A fitted model's guesses for materials that may not exist

Task: estimate the ML-r2SCAN+SOC result for Cs2LiSbCl6 (Fm-3m).
Answer: conduction-band spin-splitting constant α 0.0000 eV Å

Q: What does ML-r2SCAN+SOC give for Fr2Zr7CI18 (R-3)?
A: The conduction-band spin-splitting constant α is 0.0000 eV Å.

Q: What does ML-r2SCAN+SOC give for PtGeAs (Pbca)?
A: The conduction-band spin-splitting constant α is 0.0000 eV Å.

Q: What does ML-r2SCAN+SOC give for LaSc(BO3)2 (P-1)?
A: The conduction-band spin-splitting constant α is 0.0000 eV Å.

Task: estimate the ML-r2SCAN+SOC result for C16H28N2VO10S4 (P-1).
Answer: conduction-band spin-splitting constant α 0.0000 eV Å

Q: What does ML-r2SCAN+SOC give for H26C17S2N4O10 (P42/n)?
A: The conduction-band spin-splitting constant α is 0.0000 eV Å.

Task: estimate the ML-r2SCAN+SOC result for Sr2AlSbO6 (P21/c).
Answer: conduction-band spin-splitting constant α 0.0000 eV Å

Task: estimate the ML-r2SCAN+SOC result for Ca2ClF3 (Pbca).
Answer: conduction-band spin-splitting constant α 0.0000 eV Å

Task: estimate the ML-r2SCAN+SOC result for BaZn2B2S3O3 (C2/m).
Answer: conduction-band spin-splitting constant α 0.0000 eV Å

Q: What does ML-r2SCAN+SOC give for Tl3La2AcTe6 (C2/m)?
A: The conduction-band spin-splitting constant α is 0.0000 eV Å.

Q: What does ML-r2SCAN+SOC give for RaCaMgTeO6 (C2/c)?
A: The conduction-band spin-splitting constant α is 0.0000 eV Å.

Q: What does ML-r2SCAN+SOC give for KAgS (P4/nmm)?
A: The conduction-band spin-splitting constant α is 0.0000 eV Å.